{"formula": "rhombohedral ZnGeO3(0001)/orthorhombic OsSb2(010) heterostructure", "xc": "ML-r²SCAN+rVV10 with HSE06 band edges", "valence band discontinuity ΔE_v (positive if higher in ZnGeO3) [eV]": -1.9}
{"formula": "MgO10P2Ti2", "sg": "P2_1/c, #14", "case": "Li replacing Mg", "xc": "ML-r²SCAN with HSE06 band edges", "remark": "further charges may be stable", "charge-state transition level (0/−) referenced to the VBM [eV]": 1.3}
{"formula": "full-Heusler AlFe2V", "xc": "ML-DFT-r2SCAN", "ion-clamped dielectric constant": 31}
{"formula": "B3Y5", "sg": "P6_3/mcm, #193", "case": "interchange of one B atom and one Y atom, charge: 0", "xc": "ML-DFT-r2SCAN", "energy cost of swapping two nearby atoms [eV]": 4.7}
{"formula": "TmNi6Ge6", "sg": "Immm", "xc": "ML-DFT-r2SCAN", "free-carrier plasma frequency [eV]": 3.2}
{"formula": "amorphous Al0.42Hf0.36Si0.12B0.1O1.74", "xc": "ML-r²SCAN with HSE06's shift", "remark": "a learned potential made the glass; this method failed a lab check", "estimated E_Tauc [eV]": 5.9}
{"formula": "AlGaLa2O2Sr2Y2", "sg": "I4mm, #107", "xc": "ML-r²SCAN+rVV10", "rigidity modulus [GPa]": 38}
{"formula": "amorphous Al0.5Mg0.5O0.91N0.23 on 4H-SiC", "xc": "ML-r²SCAN with hybrid band edges", "remark": "a learned potential made the glass; this method failed a lab check", "conduction band discontinuity (barrier for electrons) [eV]": 0.2}
{"formula": "Gd2O7Zr2", "sg": "Cmc2_1, #36", "xc": "ML-r²SCAN+U", "conduction-band effective mass [m_e]": 2.7}
{"formula": "crystalline HfAlN2 on amorphous ZrO2 with 4.5 O/nm² between them", "xc": "ML-DFT-r2SCAN", "remark": "a learned potential made the glass", "unrelaxed work of adhesion [J/m2]": 5.4}
{"formula": "P3121 AlPO4(0001) on P-3m1 Hf2N2S(0001)", "xc": "ML-r²SCAN+rVV10", "remark": "this method failed a lab check", "work of interfacial separation [J/m2]": 1.8}
{"formula": "HfO2", "sg": "P2_1/c, #14", "case": "Ta replacing Hf, under the most favorable growth conditions for the defect", "xc": "ML-r²SCAN with HSE06 band edges", "remark": "further charges may be stable", "defect formation energy with E_F halfway between the VBM and CBM [eV]": -0.6}
{"formula": "N10O3Si9", "sg": "P2_1/m, #11", "case": "temperature: 300", "xc": "ML-DFT-r2SCAN", "κ_L (avg., isotopically pure, 300 K, r2SCAN-BTE) [W m-1 K-1]": 64}
{"formula": "ScSe5YZn2", "sg": "C222_1, #20", "case": "for T = 300 K", "xc": "ML-r²SCAN+rVV10", "κ_L (isotopically pure) [W m-1 K-1]": 2.1}
{"formula": "Ga2O5Si", "sg": "Pnnm, #58", "xc": "ML-DFT-HSE06", "E_form [eV/atom]": -2.3}
{"formula": "Ba3Bi3Sc", "sg": "Cmce, #64", "case": "Mg replacing Sc", "xc": "an ML model of the study of a defect (r²SCAN+rVV10, against HSE06's band edges, with one trapped carrier's self-interaction removed)", "remark": "further charges may be stable", "defect formation energy at mid-gap under the most favorable growth conditions [eV]": 0.3}